Machine-learning estimates

We ran ML-r²SCAN with HSE06 band edges on the Si self-interstitial in K₂Ba₆Si₄O₁₅ (P2/c, no. 13) (in the growth regime where the defect forms most readily) (remark: further charges may be stable) and found that its formation energy E_f of the defect with charge +2 for a Fermi level at the top of the valence band is -2.93 eV.

When ScMn₃Ge₂ (P6/mmm, no. 191) is calculated with ML-r²SCAN, the T_vis of a 10 nm film is 25.5 %.

When PdFeV(PO₄)₂F₂ (P1̄, no. 2) is calculated with ML-r²SCAN+U, the predicted ∂Eg/∂(ln V) is 0.16 eV.

When LaPd₂Sb₂ (P4/nmm, no. 129) is calculated with ML-r²SCAN, the cohesive energy of the solid is 4.40 eV/atom.